Surrogate-model predictions

Q: What does ML-estimated r2SCAN+rVV10 give for I4/mcm Nb$_5$Si$_3$(100) grown on P4/mmm K$_2$PdCl$_4$(001) (remark: this method failed a lab check: work of separation)?
A: The work of separation is 1.6 J/m².

Task: estimate the ML-estimated r2SCAN+rVV10 result for R$\bar{3}$c TeO$_3$(01$\bar{1}$2) grown on F$\bar{4}$3m ZnS(110).
Answer: work of separation 1.4 J/m²

Q: What does ML-estimated r2SCAN+rVV10 give for I4/mmm In(001) on I41/amd Mo2N(001)?
A: The work of separation is 2.2 J/m².

Q: What does ML-estimated r2SCAN+rVV10 give for Pm-3m BaNbO3(100) on Cmcm HfGe2(010)?
A: The work of separation is 2.1 J/m².

Q: What does ML-estimated r2SCAN+rVV10 give for Fd-3m LaMg2(110) on Pm-3m FeRh(100)?
A: The work of separation is 3.1 J/m².

Task: estimate the ML-estimated r2SCAN+rVV10 result for P21/m TaSe3(001) on Pm-3m CuAu3(100).
Answer: work of separation 1.2 J/m²

Q: What does ML-estimated r2SCAN+rVV10 give for Fm-3m Co2MnSi(111) on Cmcm InI(010) (remark: this method failed a lab check: work of separation)?
A: The work of separation is 1.7 J/m².

Task: estimate the ML-estimated r2SCAN+rVV10 result for P$\bar{6}$m2 MoC(11$\bar{2}$0) grown on Pm$\bar{3}$n V$_3$Sb(110).
Answer: work of separation 5.8 J/m²

Task: estimate the ML-estimated r2SCAN+rVV10 result for N-terminated Ti$_3$AlN(001) (antiperovskite type) with a Zr(0001) overlayer (remark: this method has passed no lab check, and failed one on pairs that react).
Answer: work of separation 3.6 J/m²

Task: estimate the ML-estimated r2SCAN+rVV10 result for P$\bar{3}$m1 Mg$_3$Sb$_2$(0001) grown on R$\bar{3}$c Al$_2$O$_3$(0001).
Answer: work of separation 2.1 J/m²

Q: What does ML-estimated r2SCAN+rVV10 give for Pm-3m TbHg(110) on Im-3m Ta(110)?
A: The work of separation is 3 J/m².

Task: estimate the ML-estimated r2SCAN+rVV10 result for Cmc2$_1$ Sr$_2$Nb$_2$O$_7$(010) grown on Pm$\bar{3}$m KZnF$_3$(110).
Answer: work of separation 0.8 J/m²